| formula | space group | case | functional | remark | result |
|---|---|---|---|---|---|
| cubic K (110) deposited on cubic Ge (110) | - | - | ML-r2SCAN+rVV10 | this method failed a lab check | W_sep 1.1 J/m2 |
| rhombohedral GaAlSi2Se2 (0001) surface | No. 160 | - | ML-r2SCAN+rVV10 | - | specific surface energy 0.1 J/m2 |
| bilayer Ni2BiTe2 | - | - | ML-r2SCAN+rVV10 | this method failed a lab check | work of separation W_sep 0.44 J/m2 |
| tetragonal magnesium gold indium sulfide (Mg2AuInS4) | No. 121 | (1 1 0) surface plane | ML-DFT (r2SCAN) | - | valence band maximum below the vacuum level 6.0 eV |
| trigonal strontium indium aluminum germanide (SrInAlGe2) | No. 156 | (11-22) surface plane | ML-RPBE | - | energy of chlorine adsorption with the revised Perdew–Burke–Ernzerhof (RPBE) functional -1.6 eV |
| monoclinic niobium manganese boride (Nb44MnB90) | No. 12 | - | ML-DFT (PBEsol) | - | formation energy -0.8 eV per atom |
| triclinic Ba19Cu2Pd2Pt11Au2 | No. 1 | - | ML-DFT (r2SCAN) | - | bulk modulus B_0 35 GPa |
| non-crystalline Ga0.1Si0.28Se0.62 | - | - | an ML model of a learned potential | - | mass per unit volume 3.4 g/cm³ |
| tetragonal Sr3Ti2O7 (001) on cubic SrSe (100) | - | - | ML-r2SCAN+rVV10 with HSE06 band edges | - | VBM of Sr3Ti2O7 relative to SrSe -1.0 eV |
| SrTiO3–K0.5Na0.5NbO3 heterointerface on a (001) NdGaO3 substrate | - | - | an ML model of a dielectric-dependent hybrid+SOC | this method failed a lab check | CBM of K0.5Na0.5NbO3 relative to SrTiO3 -0.6 eV |
| rhombohedral zinc platinum oxide (ZnPtO3) | No. 161 | - | ML-r2SCAN+rVV10 | - | hole eff. mass 2.1 m_0 |
| Zn0.875Mg0.125Se0.9375Te0.0625–InAlP (In fraction 0.5625) heterointerface on a (001) GaAs substrate | - | - | ML-HSE06+SOC | this method failed a lab check | CBM of In0.5625Al0.4375P relative to Zn0.875Mg0.125Se0.9375Te0.0625 0.1 eV |
| tetragonal iridium zinc phosphide (Ir5ZnP) | No. 123 | (1 0 0) surface plane | ML-DFT (r2SCAN) | - | specific surface energy 2.1 J/m2 |
| amorphous SiO2/HfO2 with an oxide layer of 50% Ca and 50% Sc | - | - | ML-DFT (r2SCAN) | a learned potential made the glass; this method failed a lab check; the HfO2 is largely crystalline | V_t shift -0.52 V |
| orthorhombic In2VO4(PO4) | No. 38 | - | ML-PBEsol+U | - | static relative permittivity 9 |
| cubic Co2MnSi (111) on a cubic SiC2N4 (111) substrate | - | - | ML-r2SCAN+rVV10 with HSE06 band edges | this method failed a lab check | n-type barrier height 2.6 eV |
| InP with an amorphous Zr0.9Nb0.1O1.49N0.37 overlayer | - | - | ML-r2SCAN with hybrid band edges | a learned potential made the glass; this method failed a lab check | electron injection barrier 1.5 eV |
| orthorhombic mercury zinc sulfide (HgZnS2) | No. 31 | interstitial H | ML-r2SCAN with HSE06 band edges | further charges may be stable | E(+/0) - E_VBM 1.5 eV |
| orthorhombic BaMnO2Br (1 1 0) surface | No. 63 | - | ML-r2SCAN+rVV10 | - | valence band maximum below the vacuum level 4.7 eV |
| a-SiO2/a-HfO2 interface with B–Tl oxide interlayer (cation ratio 50:50, total cation dose 3.6×10¹⁴ cm⁻²) | - | - | ML-DFT (r2SCAN) | a learned potential made the glass; this method failed a lab check; the HfO2 is largely crystalline | V_t shift -0.92 V |
| orthorhombic lithium palladium rhodium fluoride (LiPd4RhF12) | No. 35 | - | ML-DFT (r2SCAN) | - | estimated electronic band gap 0.7 eV |
| rhombohedral GaF3 (01-12) on cubic Si (100), coincidence cell 4 | - | - | ML-r2SCAN+rVV10 with HSE06 band edges | - | VBM of GaF3 relative to Si -6.2 eV |
| Na2CuAuBr6 | P1 | - | ML-r2SCAN+rVV10 | - | formation energy -0.8 eV per atom |
| Sr3(PO4)2 | Cmce | - | ML-DFT (r2SCAN) | - | ε_∞ 2.8 |